According to ML-r2SCAN+rVV10 with HSE06 band edges, NiGe(001) [Pnma] on Ga2O3(0001) [R-3c] (remark: this method failed a lab check) has an n-type SBH of 1.17 eV.
At the ML-r2SCAN+rVV10 with HSE06 band edges level, Co2FeAl(110) [Fm-3m] on AlAsO4(01-12) [P3_121] (remark: this method failed a lab check) shows an n-type SBH of 1.64 eV.
According to ML-r2SCAN+rVV10 with HSE06 band edges, PdCoO2(0001) [R-3m] on InSe(0001) [R3m] (remark: this method failed a lab check) has an n-type SBH of 0.26 eV.
At the ML-r2SCAN+rVV10 with HSE06 band edges level, Ni2Si(001) [Pnma] on CuAlO2(11-20) [R-3m] (remark: this method failed a lab check) shows an n-type SBH of 1.84 eV.